As₃Co₄F₉In₂ (Pnma, #62)
functional: ML-r²SCAN+U
bulk modulus B_0: 64 GPa

N₃PZr (C2/c, #15), V_P
functional: ML-HSE06
remark: further charges may be stable
(0/1−) CTL above the VBM: 1.95 eV

diamond(100)–Pt₂Sn₃ interface
functional: ML-r²SCAN with HSE06 band edges
remark: this method failed a lab check
barrier height Φ_Bn: 4.56 eV

InSe (P6₃/mmc, #194), Br_Se, in the growth that favours it most
functional: ML-r²SCAN+rVV10 with HSE06 band edges
remark: further charges may be stable
formation energy (E_F = E_g/2): 0.51 eV

Fe₆NZn₂ (P4/mmm, #123)
functional: ML-r2SCAN
shear elastic modulus: 62 GPa

stack with a mixed oxide of silver (50%) and zirconium (50%) between amorphous SiO₂ and amorphous HfO₂
functional: ML-r2SCAN
remark: a learned potential made the glass; this method failed a lab check; the HfO2 is largely crystalline
shift in threshold voltage: -0.677 V

AlFeGe₃LaZn (P1, #1), (111) surface plane
functional: ML-r2SCAN
vacuum work function: 4.00 eV

interface of β-Al₀.₅In₀.₅GaO₃ with β-Al₁.₂₅In₀.₅Ga₀.₂₅O₃ grown on β-Al₀.₂₅Ga₁.₇₅O₃(010)
functional: an ML model of a dielectric-dependent hybrid + spin-orbit coupling
remark: this method failed a lab check
valence-band edge of β-Al₀.₅In₀.₅GaO₃ above that of β-Al₁.₂₅In₀.₅Ga₀.₂₅O₃: 0.36 eV

Ag₄FeGe₆MnY₃ (Fmm2, #42), one manganese and one germanium atom with their lattice sites swapped, charge: 0
functional: ML-r2SCAN
energy cost of swapping two nearby atoms: 0.82 eV

As₃ScSe₆ (P2₁/m, #11), temperature: 300
functional: ML-r²SCAN+rVV10
mean κ_lat at room temperature with no phonon–isotope scattering (r2SCAN phonon BTE): 1.12 W/mK

O-terminated diamond(100)–ZrRh₃ interface
functional: ML-r²SCAN with HSE06 band edges
remark: this method failed a lab check
barrier height Φ_Bn: 3.45 eV

AsIrTi (F4̄3m, #216)
functional: ML-r2SCAN
effective hole mass: 0.71 m_e

Mg2NF (I41/amd), S on N's site
functional: ML-r²SCAN with HSE06 band edges
remark: further charges may be stable
(1+/0) CTL above the VBM: 3.59 eV

Ga₂Se₃ (Cc, #9), Gaᵢ
functional: ML-r²SCAN+rVV10 with HSE06 band edges
remark: further charges may be stable
(1+/0) CTL above the VBM: 1.92 eV

In₂O₇Ti₂ (C2/m, #12), Sn_In, in the growth that favours it most
functional: ML-r²SCAN with HSE06 band edges
remark: further charges may be stable
formation energy (E_F = E_g/2): -0.66 eV

xenotime-type AsEuO₄
functional: ML-r²SCAN and HSE06
ε(0): 9.9

C₄₀H₂₈N₂CoO₆ (P1̄, #2)
functional: ML-r²SCAN+rVV10
CBM effective mass: 6.3 m_e

6H-SiC(0001)–Hf₂Si interface
functional: ML-r²SCAN with HSE06 band edges
remark: this method failed a lab check
barrier height Φ_Bn: 0.90 eV

Ga₅MgNi (P4/mmm, #123)
functional: ML-r2SCAN
predicted bandgap: 0.00 eV

AgMg₃Sr₂ (R3̄m, #166)
functional: ML-r2SCAN
shear elastic modulus: 15.5 GPa

amorphous Pb76Sr16Lu8 oxide
functional: ML-r²SCAN+rVV10
remark: a learned potential made the glass
Young's modulus E: 34.6 GPa

amorphous Y₀.₄₈Ta₀.₄₆Ti₀.₀₆O₁.₉₉
functional: ML-r2SCAN
remark: a learned potential made the glass
ε(0): 19.7

Co₆Ga (R3̄m, #166)
functional: ML-r²SCAN, quasi-harmonic to first order
α_V/3 at room temperature (r2SCAN): 11.3 ppm/K

Nb2V3B6 (Cmmm), neutral V vacancy, V-rich
functional: ML-r2SCAN
ΔE_f: 3.46 eV

BBeNaS₃ (P2₁/c, #14), (010) surface plane
functional: ML-r²SCAN+rVV10
surface formation energy: 0.30 J/m2

HfO (P6₃/mmc, #194), (202̄1) surface plane
functional: ML-r2SCAN
surface formation energy: 1.78 J/m2

F₃NY₂ (Ibam, #72)
functional: ML-HSE06
predicted bandgap: 4.31 eV

BeCu₂Nb (Fm3̄m, #225), (331) surface plane
functional: ML-r2SCAN
surface formation energy: 2.05 J/m2

CaBe6O8 (Fm-3m)
functional: ML-HSE06
predicted bandgap: 2.18 eV

GeK₂O₆U (P4₂/m, #84)
functional: ML-HSE06
optical permittivity ε_opt: 3.04

amorphous P48Pb32Hf16Al4 oxide
functional: ML-r²SCAN+rVV10
remark: a learned potential made the glass
formation energy: -2.48 eV/atom

AlB₂In₄P₇ (Ibca, #73)
functional: ML-r²SCAN, averaged at 300 K, over all directions
mean hole effective mass m_h*: 0.56 m_e